Surrogate-model predictions

ML-r2SCAN+rVV10 predicts that Fm-3m Au(110) on P21/m TiS3(001) (remark: this method failed a lab check: work of separation) has an interfacial work of separation of 0.78 J/m².
ML-r2SCAN+rVV10 predicts that Mo3Te4 (10-11) on TaSe3 (001) has an interfacial work of separation of 0.36 J/m².